Surrogate-model predictions for materials that may not exist:

We ran ML-r2SCAN on the (10-2) CuHf₂O₂(PO₄)₂ surface in P2₁/c, monoclinic (from the bulk band edges) and found that its E_vac − E_VBM is 7.07 eV.
When Al₅B₄Sb₈P in R3m, rhombohedral (at 300 kelvin) is calculated with ML-r2SCAN+rVV10, the κL (isotopically pure) is 47 W/mK.
We ran ML-HSE06 on the (100) surface of BeAl2SiP4 in I-4 (from the bulk band edges) and found that its E_vac − E_VBM is 6.09 eV.
We ran ML-r2SCAN+rVV10 on BeNiThS4 in P4122 and found that its estimated E_gap is 0.90 eV.
When KSrCl₃ in P4/mbm, tetragonal is calculated with ML-HSE06, the estimated E_gap is 6.43 eV.
When I4/mcm Zr2Si(101) on R-3m NaInSe2(10-11) is calculated with ML-r2SCAN+rVV10 with HSE06 band edges (remark: this method failed a lab check), the Schottky barrier to the conduction band is -0.05 eV.
We ran an ML model of the study of a defect (r2SCAN, against HSE06's band edges, with one trapped carrier's self-interaction removed) on the point defect Cu_Sn in chalcopyrite BeSnP₂ (remark: further charges may be stable) and found that its defect formation energy at mid-gap under the most favorable growth conditions is 2.01 eV.
When K₂Ce₂ZnHgSe₆ in P-1, triclinic is calculated with ML-DD-r2SCANH, the estimated E_gap is 2.66 eV.
When VGaAg₂Te₆Au₄ in P1, triclinic is calculated with ML-r2SCAN, the shear elastic modulus is 11.5 GPa.
When In0.25Ga0.75As0.8125Sb0.1875/Al0.0625Ga0.9375As0.6875Sb0.3125 on GaAs(001) is calculated with ML-HSE06+SOC (remark: this method failed a lab check), the conduction band offset ΔEc (positive if lower in the first layer) is 0.31 eV.
When Zn₂CdSe₃ in I-4m2, tetragonal is calculated with ML-HSE06, the estimated E_gap is 2.00 eV.
When Br in the Ni matrix (T = 600 K) is calculated with ML-r2SCAN, the segregation free energy at grain boundaries (ΔF_seg) is -1.27 eV.
We ran ML-r2SCAN on Sr₄Ta₆O₁₉ in I23, cubic and found that its ion-clamped dielectric constant (r²SCAN) is 4.09.
We ran ML-HSE06+SOC on the CdMgS (Cd content 6.25%)–HgMgS (Hg content 6.25%) heterointerface, (001) orientation, at the in-plane lattice constant of GaAs (remark: this method failed a lab check) and found that its conduction band offset ΔEc (positive if lower in the first layer) is -0.34 eV.
We ran ML-r2SCAN+rVV10 on LiSb₆S₁₁ in Cm, monoclinic (remark: without LO-TO splitting) and found that its ω_max(Γ) is 373 cm-1.
When Ga₃Pd₂AuCl₂O₇ in P2₁/c, monoclinic is calculated with ML-HSE06, the estimated E_gap is 2.30 eV.